# Learned estimates of DFT results (not first-principles results)

## RbKF2 (Cm)
ML-r²SCAN+rVV10 results
formation energy: -2.91 eV per atom

## junction between In0.125Al0.875N and Mg0.0625Zn0.9375O (substrate: ZnO(0001))
ML-HSE06 with spin–orbit coupling results
remark: this method failed a lab check
hole barrier from the first layer into the second: -0.39 eV